Estimates for ideal, clean interfaces

crystal	method	remark	ideal work of separation [J/m^2]
P6422 TaSi2(0001) on P63/mmc Pm(0001)	ML-predicted r2SCAN+rVV10	-	3.2
P-6m2 TaN(10-10) on Fm-3m CaS(100)	ML-predicted r2SCAN+rVV10	this method failed a lab check: work of separation	0.51
NiSb(10-10) deposited on LaNi2(100)	ML-predicted r2SCAN+rVV10	-	2.49
Pb(111) on PdCoO2(01−11) (delafossite structure)	ML-predicted r2SCAN+rVV10	this method has passed no lab check, and failed one on pairs that react	1.66
ZnAs2(100) deposited on Ga2AsP(001) [zincblende (100)]	ML-predicted r2SCAN+rVV10	-	1.03
Cmcm SrSn(001) on R-3 CaSnF6(01-12)	ML-predicted r2SCAN+rVV10	this method failed a lab check: work of separation	0.78
TaN(10-10) (P-62m) deposited on BaAu2O4(110)	ML-predicted r2SCAN+rVV10	this method failed a lab check: work of separation	3.96
BP(110) deposited on CeO2(110)	ML-predicted r2SCAN+rVV10	-	1.08
LaPb3(110) deposited on Nb3Si2(110)	ML-predicted r2SCAN+rVV10	-	2.61
Fd-3m C(111) on F-43m AlP(110)	ML-predicted r2SCAN+rVV10	-	3.09
Co2FeSi(110) deposited on bcc W(110)	ML-predicted r2SCAN+rVV10	-	5.03
NaHoS2(0001) deposited on CsN3(100)	ML-predicted r2SCAN+rVV10	-	0.47
HoTl(111) deposited on TiC(100)	ML-predicted r2SCAN+rVV10	-	2
PtGe2(101) deposited on YPo(100)	ML-predicted r2SCAN+rVV10	-	1.89
RbYS2(10-14) deposited on SrZrN2(10-14)	ML-predicted r2SCAN+rVV10	-	0.64
Im-3m Ta(110) on P42/nmc Nb4O5(100)	ML-predicted r2SCAN+rVV10	-	4.45